These calculated values have been blurred a little, so none is exact.

[approximate r2SCAN] The segregation energy from bulk Ge for N replacing Ge or Si at the interface between Ge and the Si(110) substrate (1.59×10¹⁴ per cm²) (remark: another sort of site lies lower) is about -0.6 eV.
The approximate r2SCAN impurity segregation energy (interface minus bulk GaAs) for interstitial Cu at the In₀.₅Ga₀.₅P/GaAs(001) interface (0.78×10¹⁴ per cm²) is -0.19 eV.
The impurity segregation energy (interface minus bulk GaN) for interfacial Be occupying Ga or In lattice sites in the In₀.₂₅Ga₀.₇₅N/GaN(0001) heterostructure (2.85×10¹⁴ per cm²), according to approximate HSE06, is about -0.22 eV.
If you need the segregation energy from bulk Si for Sn replacing Ge or Si at the interface between Ge and the Si(001) substrate (1.69×10¹⁴ per cm²), approximate HSE06 gives about -0.1 eV.
Result for Sc in place of Ga or In at the interface of In0.25Ga0.75N on GaN(0001) (2.85×10¹⁴ per cm²) (remark: a nearly equal site gives another shift), approximate r2SCAN level, impurity segregation energy (interface minus bulk In₀.₂₅Ga₀.₇₅N): 0.03 eV.
Question: For S_N at the Al₀.₂₅Ga₀.₇₅N/GaN(0001) interface (2.85×10¹⁴ per cm²), what is the impurity segregation energy (interface minus bulk Al₀.₂₅Ga₀.₇₅N) in approximate r2SCAN? Answer: about -0.12 eV.
This section concerns the sodium interstitial defect at the interface formed by Si₀.₇₅Ge₀.₂₅ on the (110) face of silicon (1.19×10¹⁴ per cm²) (remark: the alloy is an ordered stand-in), whose impurity segregation energy (interface minus bulk Si₀.₇₅Ge₀.₂₅) in approximate r2SCAN is about 0.03 eV.
Note that the approximate r2SCAN impurity segregation energy (interface minus bulk In₀.₅Ga₀.₅P) for S in place of As or P at the interface of In0.5Ga0.5P on GaAs(001) (1.56×10¹⁴ per cm²) is about 0.07 eV.
Property: impurity segregation energy (interface minus bulk In₀.₅Al₀.₅As); system: Sn in place of Al or In at the interface of In0.5Al0.5As on InP(001) (1.43×10¹⁴ per cm²); approximate r2SCAN value: about 0.0 eV.
If you need the impurity segregation energy (interface minus bulk In₀.₅Ga₀.₅As) for Sc_Al, Sc_Ga or Sc_In at the In₀.₅Al₀.₅As/In₀.₅Ga₀.₅As(001) interface (1.44×10¹⁴ per cm²), approximate HSE06 gives 0.0 eV.
The short answer is that the approximate HSE06 impurity segregation energy (interface minus bulk GaP) for the bromine interstitial defect at the interface formed by GaP on the (001) face of silicon (1.69×10¹⁴ per cm²) is -0.45 eV.
Entry for interfacial Sc occupying Al or Ga lattice sites in the Al₀.₂₅Ga₀.₇₅As/GaAs(001) heterostructure (0.78×10¹⁴ per cm²): approximate r2SCAN impurity segregation energy (interface minus bulk GaAs) = -0.1 eV.
For Sn_Al, Sn_Ga or Sn_In at the In₀.₅Al₀.₅P/In₀.₅Ga₀.₅P(001) interface (0.78×10¹⁴ per cm²), the impurity segregation energy (interface minus bulk In₀.₅Al₀.₅P) expected from approximate r2SCAN is about -0.11 eV.
Checked the approximate r2SCAN impurity segregation energy (interface minus bulk In₀.₂₅Ga₀.₇₅As) for Sb in place of As at the interface of In0.25Ga0.75As on GaAs(001) (1.56×10¹⁴ per cm²) and got about -0.08 eV.
